Properties predicted by machine learning for known or invented materials:

| Crystal | Symmetry | Case | Theory | Remark | Result |
|---|---|---|---|---|---|
| Sr3Ga2P4 | C2/c | interstitial Ga, in the growth that favours it most | ML-r2SCAN with HSE06 band edges | further charges may be stable | formation energy with Fermi level in mid gap 2.2 eV |
| YMgNbV7Ni | P1 | - | ML-r2SCAN meta-GGA | - | plasma frequency 2.0 eV |
| PrHfPt | P4/nmm | - | ML-r2SCAN meta-GGA | - | bulk modulus 100 GPa |
| SrZnPoO5 | I-42m | - | ML-r2SCAN meta-GGA | - | estimated band gap 0.6 eV |
| Sc3SiB5 | P-62m | - | ML-r2SCAN meta-GGA | - | mean linear thermal expansion at 300 K 7 ppm/K |
| largely disordered BaRe on amorphous HfO2 with 4.5 O/nm² between them | - | - | ML-r2SCAN meta-GGA | a learned potential made the glass | unrelaxed work of separation 2.7 J/m² |
| RbErZnSe3 | Cmcm | Mg on Er's site | an ML model of the study of a defect (r2SCAN+rVV10, against HSE06's band edges, with one trapped carrier's self-interaction removed) | further charges may be stable | defect's formation energy in mid-gap, under the growth that favours it -0.2 eV |
| Zr2SnN | P63/mmc | (10-10) surface | ML-DFT (PBEsol) | - | work function 3.4 eV |
| CsMgBi | P4/nmm | - | ML-r2SCAN meta-GGA | - | mean lattice thermal conductivity with one isotope of each element at 300 K by the Boltzmann equation in r2SCAN 1.9 W/(m K) |
| scandium selenite | P63/m | - | ML-r2SCAN meta-GGA | - | shear modulus 13 GPa |
| Ca-ended CaSnO3(010) (orthorhombic perovskite type)–Co(0001) interface | - | - | ML-r2SCAN+rVV10 | this method failed a lab check | work of separation 1.2 J/m² |
| Mg3Mo2O9 | P21/m | substitutional Ag impurity at the Mg site (Ag_{Mg}), in the growth environment that most promotes this defect | ML-r2SCAN with HSE06 band edges | further charges may be stable | formation energy with Fermi level in mid gap 1.2 eV |
| glassy C0.5H0.5 (2.481 g/cc) | - | - | ML-r2SCAN+rVV10 | a learned potential made the glass | Young's modulus 404 GPa |
| MoSi2N4 monolayer contacted by Td-MoTe2 | - | - | ML-r2SCAN+rVV10 | - | unrelaxed work of separation 0.3 J/m² |
| Pb3MgSb2O9 | P63/mmc | - | ML-r2SCAN meta-GGA | - | hole mass 1.5 m_e |
| GdTa3O9 | P21/m | - | ML-HSE06 hybrid DFT | - | electronic permittivity 4.5 |
| Sr16Zn15MnO48 | P1 | - | ML-r2SCAN+U | - | shear modulus 45 GPa |
| K2Li2HfSe4 | C2/m | - | ML-r2SCAN meta-GGA | - | electron effective mass 0.5 electron masses |
| LiAg4F7 | P1 | Ag on the Li site (Ag_{Li}) | ML-DD-RSH-CAM | further charges may be stable | transition level above valence band (+1/0) 1.8 eV |
| c-BN(001)–ScZn interface | - | - | ML-r2SCAN meta-GGA | - | interface energy 1.9 J/m² |
| ScAl3(111) (Pm-3m)/HfO2(011) (Pbca) | - | - | ML-r2SCAN+rVV10 with HSE06 band edges | this method failed a lab check | electron barrier 1.7 eV |
| HfCu2 (110) | I4/mmm | - | ML-r2SCAN meta-GGA | - | work function 4.3 eV |
| GaSe monolayer contacted by TiN(100) | - | - | ML-r2SCAN+rVV10 with HSE06 band edges | this method failed a lab check | electron barrier 0.3 eV |
| amorphous Sn80Sr20 oxide | - | - | ML-r2SCAN+rVV10 | a learned potential made the glass | density 6.1 g/cm³ |
| rubidium tantalate | C2/m | substitutional Ti impurity at the Ta site (Ti_{Ta}) | ML-r2SCAN with HSE06 band edges | further charges may be stable | transition level above valence band (0/-1) 1.2 eV |
| R-3m YOF(0001) on P4/n SrBr2(001) | - | - | ML-r2SCAN+rVV10 with HSE06 band edges | - | valence offset (film less substrate) -0.8 eV |
| La4Lu2Cu3P3Ge6 | Cmcm | - | ML-r2SCAN meta-GGA | - | shear modulus 57 GPa |
| Sn3MoW3S7O6 | I4/mmm | - | ML-r2SCAN meta-GGA | - | shear modulus 36 GPa |
| Na3Mn2USe6 (301) | C2/m | - | ML-r2SCAN+rVV10 | - | ionization energy 4.7 eV |
| AgAuF4(112) (I4/mcm) on a MoS2(0001) (R3m) substrate | - | - | ML-r2SCAN+rVV10 with HSE06 band edges | - | valence offset (film less substrate) -1.7 eV |
| Na2AgSb | Cmcm | - | ML-r2SCAN meta-GGA | without LO-TO splitting | highest zone-center phonon 209 cm⁻¹ |
| PbGaF7 | P21/c | - | ML-r2SCAN meta-GGA | - | electronic permittivity by r2SCAN 2.7 |